Output of a DFT surrogate for known or invented materials

We ran ML-r²SCAN shifted to the HSE06 gap on monoclinic ordered Al0.25Sc0.75N (space group P2/c) and found that its long-wavelength refractive index is 2.78. When triclinic praseodymium orthogallate (PrGaO3) (space group P1) is calculated with ML-r²SCAN shifted to the HSE06 gap, the long-wavelength refractive index is 2.01. When orthorhombic strontium ferrate(IV) (SrFeO3) (space group Cmcm) is calculated with ML-r²SCAN+U shifted to the HSE06 gap, the long-wavelength refractive index is 2.63. When triclinic Sn5H6O4 (space group P-1) is calculated with ML-r²SCAN+rVV10 shifted to the HSE06 gap, the long-wavelength refractive index is 2.23. When monoclinic RbLiBa3O4 (space group Cm) is calculated with ML-r²SCAN shifted to the HSE06 gap, the long-wavelength refractive index is 1.88. We ran ML-r²SCAN shifted to the HSE06 gap on Ra2SnO4 (space group I4/mmm) and found that its long-wavelength refractive index is 1.97. When monoclinic PbN2I2 (space group C2/m) is calculated with ML-r²SCAN+rVV10 shifted to the HSE06 gap, the long-wavelength refractive index is 2.13. We ran ML-r²SCAN+U shifted to the HSE06 gap on monoclinic Sr2Ni3O8 (space group C2/m) and found that its long-wavelength refractive index is 2.46. We ran ML-r²SCAN+rVV10 shifted to the HSE06 gap on Si3P4 (space group P-43m) and found that its long-wavelength refractive index is 3.37. When monoclinic InSiO3 (space group C2/c) is calculated with ML-r²SCAN shifted to the HSE06 gap, the long-wavelength refractive index is 1.88. We ran ML-r²SCAN+U shifted to the HSE06 gap on triclinic Ti14O15 (space group P-1) and found that its long-wavelength refractive index is 3.73. We ran ML-r²SCAN shifted to the HSE06 gap on trigonal Ce2O2S (space group P-3m1) and found that its long-wavelength refractive index is 2.20. We ran ML-r²SCAN+rVV10 shifted to the HSE06 gap on orthorhombic strontium digermanide (SrGe2) (space group Pnma) and found that its long-wavelength refractive index is 3.70. When orthorhombic Ta2OCl8 (space group Immm) is calculated with ML-r²SCAN+rVV10 shifted to the HSE06 gap, the long-wavelength refractive index is 1.98. When Fr2KGa3Br12 (space group R-3m) is calculated with ML-r²SCAN shifted to the HSE06 gap, the long-wavelength refractive index is 1.79. We ran ML-r²SCAN shifted to the HSE06 gap on triclinic NaFeHf2F11 (space group P-1) and found that its long-wavelength refractive index is 1.465. When Cs3Ga2Cl9 (space group P63/mmc) is calculated with ML-r²SCAN+rVV10 shifted to the HSE06 gap, the long-wavelength refractive index is 1.74. When triclinic Hf2GeO6 (space group P-1) is calculated with ML-r²SCAN+U shifted to the HSE06 gap, the long-wavelength refractive index is 1.97. We ran ML-r²SCAN shifted to the HSE06 gap on KScMo2O8 (space group P-3m1) and found that its long-wavelength refractive index is 1.85. We ran ML-r²SCAN+U shifted to the HSE06 gap on LiCrGe2O6 (space group C2/c) and found that its long-wavelength refractive index is 1.83. When rhombohedral RaFe2(AsO4)2 (space group R-3) is calculated with ML-r²SCAN+U shifted to the HSE06 gap, the long-wavelength refractive index is 1.85. When Fr2CrH5 (space group P4/mmm) is calculated with ML-r²SCAN shifted to the HSE06 gap, the long-wavelength refractive index is 1.74. When tetragonal Hf2Ni2GaBi (space group I-42d) is calculated with ML-r²SCAN shifted to the HSE06 gap + spin-orbit coupling, the long-wavelength refractive index is 4.55. When triclinic CuC2Te2O6F6 (space group P-1) is calculated with ML-r²SCAN+rVV10 shifted to the HSE06 gap, the long-wavelength refractive index is 1.69.